Surrogate-model predictions

We ran ML-HSE06 on Si on O's site next to a vacancy of O in monoclinic HfO2 (remark: shallow levels aren't counted) and found that its transition level for -1/-2 relative to the VBM is 4.94 eV. When a complex of a Sc_Hf substitution and a V_Zr vacancy in Hf0.5Zr0.5O2 in hafnia's polar orthorhombic form, with Hf and Zr in alternate (001) planes is calculated with ML-estimated HSE06 (remark: shallow levels aren't counted), the energy of the -3/-5 transition above the valence band top is 2.17 eV. We ran ML-HSE06 on a nearest-neighbor pair of a chromium interstitial and selenium replacing a silicon atom in diamond cubic Si (remark: shallow levels aren't counted) and found that its transition level above valence band (+2/+1) is 0.23 eV. When Na on Al's site next to a vacancy of Al in θ-Al2O3 is calculated with ML-predicted HSE06 (remark: shallow levels aren't counted), the ε(-2/-3) above the valence band maximum is 2.38 eV. When a nearest-neighbor pair of substitutional Mn on the Ga sublattice and substitutional Ge on the Ga sublattice in zinc-blende GaAs is calculated with estimated HSE06 (remark: shallow levels aren't counted), the thermodynamic +1/0 level above the valence band is 0.11 eV. When the nearest-neighbour pair of substitutional Si on the O site and Na at an interstitial site in c-In2O3 is calculated with estimated HSE06 (remark: shallow levels aren't counted), the ε(+1/0) referenced to the valence band edge is 2.12 eV. We ran estimated HSE06 on Ca on Si's site next to Ge on Si's site in β-Si3N4 (remark: shallow levels aren't counted) and found that its transition level above valence band (+1/0) is 0.38 eV. We ran ML-HSE06 on the Ca_La-Li_i complex in rhombohedral perovskite LaAlO3 (remark: shallow levels aren't counted) and found that its transition level above valence band (+1/0) is 0.15 eV. When the Sn_Al substitutional defect as a nearest neighbour of a vacancy on the N sublattice in wurtzite AlN is calculated with estimated HSE06 (remark: shallow levels aren't counted), the transition level above valence band (0/-1) is 4.55 eV. We ran estimated HSE06 on P on C's site next to Ta on C's site in 4H-SiC (remark: shallow levels aren't counted) and found that its ε(+2/+1) − E_V is 2.32 eV. We ran ML-HSE06 on Be on La's site next to Zr on La's site in A-type La2O3 (remark: shallow levels aren't counted) and found that its transition level above valence band (0/-2) is 4.82 eV. When a Na_In substitution paired with a P_In substitution in InGaZnO4 in P2/m (an ordered alloy) is calculated with ML-HSE06 (remark: shallow levels aren't counted), the transition level above valence band (+1/0) is 0.51 eV. We ran ML-HSE06 on a Cu atom at an interstitial site beside a P atom occupying a N site in wurtzite GaN (remark: shallow levels aren't counted) and found that its thermodynamic charge transition level (+2/+1) from the valence band is 0.66 eV.